compound  symmetry  system  theory  remark  result
Nb7TaLi8O24  R3  Sc replacing Nb  an ML model of the study of a defect (r²SCAN, against HSE06's band edges)  further charges may be stable  defect formation energy E_f (EF at midgap, most favorable chemical potentials) 0.67 eV
β-Al0.5In0.5GaO3/β-Al0.5Y1.5O3 on β-In0.25Ga1.75O3(−201)  -  -  an ML model of a dielectric-dependent hybrid + SOC  this method failed a lab check  conduction band offset Ec(β-Al0.5Y1.5O3) − Ec(β-Al0.5In0.5GaO3) 1.86 eV